Approximate values from a learned model

crystal  space group  case  functional  remark  result
amorphous Ge12Te67S21  -  -  ML-r2SCAN+rVV10  a learned potential made the glass  formation energy E_f 0.0 eV per atom
indium phosphide (InP)  P6_3mc, #186  Ge on the P site  an ML model of the study of a defect (r2SCAN, against HSE06's band edges)  further charges may be stable  mid-gap defect formation energy in the most favourable chemical-potential limit 0.7 eV
NaTiCo3Ag4S9  P2_1, #4  -  ML-r2SCAN  -  electron band mass 2.8 m0
monolayer MoSSe (Se side down) on HfN(100)  -  -  ML-r2SCAN+rVV10 with HSE06 band edges  this method failed a lab check  Φ_Bn 0.4 eV
BiNbO4(110)/Bi2Te3(0001) interface  -  -  ML-r2SCAN+rVV10  this method failed a lab check  work of separation 0.2 J/m²
InTa3Se6  P-62m  -  ML-r2SCAN+rVV10  -  plasma energy 2.3 eV
Cu(100)/BiGaO3(001)  -  -  ML-r2SCAN+rVV10 with HSE06 band edges  this method failed a lab check  Φ_Bn 0.6 eV
MnGaB  C2/m, #12  -  ML-r2SCAN  -  plasma energy 3.0 eV